Neural-network predictions for materials that may not exist (not first-principles results).

compound; space group; functional; elastic tensor component C13 [GPa]
silver lithium thorium sulfide Ag5Li3Th2S8; C2/c, No. 15; ML-r2SCAN; 42
Sr2SiVO6; R3, No. 146; ML-r2SCAN+U; 81
calcium rhodium phosphide Ca3Rh4P4; Immm, No. 71; ML-r2SCAN; 93
Fe6ScGe4Si2; P6/mmm, No. 191; ML-r2SCAN; 59
LaAu2In4 intermetallic; Pnma, No. 62; ML-r2SCAN; 53
TlHf2F8; C2/m; ML-r2SCAN; 54
Sr2Pt4Mo3Sn intermetallic; P-4m2, No. 115; ML-r2SCAN; 106
VPd4Pt7 intermetallic; P3m1, No. 156; ML-r2SCAN; 171
calcium titanium vanadium oxide Ca2TiVO6; P2_1/m, No. 11; ML-r2SCAN+U; 122
Zr5HfSi4; P4/m; ML-r2SCAN; 89
manganese antimonide Mn2Sb3; C2/m, No. 12; ML-r2SCAN; 29
Au4Ni7In3ZrMg; P2_1/c, No. 14; ML-r2SCAN; 108
B4O4S3; Amm2; ML-r2SCAN; 3
CaYSnP; Pmmm; ML-r2SCAN+rVV10; 34
Mo3Ta3Hf16Ca2S34; P-3m1, No. 164; ML-r2SCAN+rVV10; 28
Ca8Ag3Sb3PPt9; I4/mmm, No. 139; ML-r2SCAN; 63
Nd2O2Se; P-3m1; ML-r2SCAN; 69
YMg2Al5 intermetallic; I4/mmm, No. 139; ML-r2SCAN; 43
Ba6Mg3Cu8P4W3; Cmmm, No. 65; ML-r2SCAN+rVV10; 29
GaPO3Se; P1, No. 1; ML-r2SCAN; 15
ScNi5Ga7 intermetallic; Imm2, No. 44; ML-r2SCAN; 86
C8F10CdCl2N4; Pc, No. 7; ML-r2SCAN+rVV10; 10
Cu3Sb10Ir3Os2Pd2; I-4m2, No. 119; ML-r2SCAN; 100
ZrPdAg intermetallic; I4mm, No. 107; ML-r2SCAN; 109
Sc4Ru2CuSn intermetallic; R-3m, No. 166; ML-r2SCAN; 84
Y3Rh2Cd9; Immm; ML-r2SCAN; 58
rhodium magnesium boride Rh3MgB; R-3c, No. 167; ML-r2SCAN; 123
sodium titanium palladium fluoride Na4Ti2PdF16; Fdd2, No. 43; ML-r2SCAN and HSE06; 24
RhZr2GeSi; C2/m, No. 12; ML-r2SCAN; 96
Zn2Cu3 intermetallic; P4/nmm, No. 129; ML-r2SCAN; 127
Sr8AlZn8Ru3; Pmma; ML-r2SCAN; 24
ZnCa15Sr8As15P; P-1, No. 2; ML-r2SCAN+rVV10; 28